# Neural-network predictions for real and hypothetical materials (not simulated directly)

When C9H12N4O3 (P-1) is calculated with ML-r²SCAN+rVV10, the bulk modulus B0 is 15.0 GPa.
We ran ML-DFT-r2SCAN on Zr8Y2O19 (P-4m2, #115) and found that its electronic dielectric permittivity εel (r2SCAN meta-GGA) is 4.94.
When the Au–Ti antisite pair in Au4Pd4Ti (I4/mmm, #139) (charge: 0) is calculated with ML-DFT-r2SCAN, the formation energy of a close antisite pair is 0.88 eV.
We ran ML-r²SCAN+rVV10 on Rb3Sc2CrTe6 (P1) and found that its effective mass of electrons is 2.50 m_e.
When the (1 0 1) facet of Sn3TiSr (I4mm, #107) is calculated with ML-DFT-r2SCAN, the surface energy per unit area is 0.66 J/m².
When the (0 0 1) facet of Ni19Ga35LuSr7 (I2_12_12_1, #24) is calculated with an ML model of the study of adsorption in HSE06+D4 (starting from r²SCAN+rVV10's structures), the ΔE_ads(CO) at the HSE06-D4 level is -1.39 eV.
We ran ML-DFT-r2SCAN on Pd3Te4 (R-3m, #166) and found that its plasma energy ħω_p (r2SCAN) is 4.88 eV.
We ran ML-DFT-r2SCAN on the (0 1 0) facet of Y9Ca12Ge2S22 (Cm, #8) and found that its work function Φ is 3.11 eV.